# Predictions of a model fitted to DFT for real and hypothetical materials

According to ML-r²SCAN+rVV10 with HSE06 band edges, a hexagonal Sc₂O₂S(0001)/rhombohedral Ca₂AsI(0001) heterostructure has a valence band offset E_v(Sc₂O₂S) − E_v(Ca₂AsI) of -0.51 eV.
At the ML-r2SCAN level, AsBiMgO₅ in P2₁/c, monoclinic shows a r2SCAN high-frequency relative permittivity of 3.82.
According to ML-r²SCAN+rVV10, Ba₃Br₂Ir in C2/m, monoclinic has a plasma frequency of 1.18 eV.
According to ML-r²SCAN+rVV10, FOY in Pmmn, orthorhombic has an incompressibility of 106 GPa.
At the ML-HSE06 level, CsO₈S₂Tc in P1̄, triclinic shows an E_f of -1.53 eV atom⁻¹.
At the ML-HSE06 level, Ce₇Hf₇Lu₂O₃₂ in P2/m, monoclinic shows a predicted energy band gap of 1.22 eV.
According to ML-r2SCAN, Co₄Ge₂Hf₃Si₂ in Immm, orthorhombic has a plasma frequency of 2.15 eV.
At the ML-r²SCAN with HSE06's shift level, non-crystalline Sb₀.₃₂Te₀.₁₈S₀.₅ (remark: a learned potential made the glass; this method failed a lab check) shows a predicted Tauc band gap of 1.14 eV.
At the ML-HSE06 level, the (110) surface of BaSn2F11 in Cmmm (from the bulk band edges) shows a valence band maximum below the vacuum level of 11.28 eV.
According to ML-r²SCAN+rVV10, Bi2Te2O in R-3m (at 300 K) has a lattice thermal conductivity without isotope scattering of 2.06 W m-1 K-1.
According to ML-r2SCAN, In₅O₁₂Sc₃ in R3̄, rhombohedral has an E_f of -2.57 eV atom⁻¹.
According to ML-r²SCAN+rVV10 with HSE06 band edges, single-layer WS₂ supported on TiN(110) (remark: this method failed a lab check) has a Φ_Bn of 0.32 eV.